ML estimates for materials that may not exist

When Y₅CuGa₄ in Immm, #71 is calculated with ML-r²SCAN, the enthalpy of formation is -0.57 eV atom⁻¹.
We ran ML-r2SCAN+rVV10 with HSE06 band edges on Be(0001) on SnO2(101) (rutile structure) and found that its Schottky barrier to the conduction band is -0.35 eV.